Values estimated by a neural network (not simulated directly).

Within ML-r2SCAN+rVV10, ScB2 (10-11) [P6/mmm] on a MoO2 (10-1) [P21/c] substrate (remark: this method failed a lab check) is found to have a work of separation of 2.7 J/m².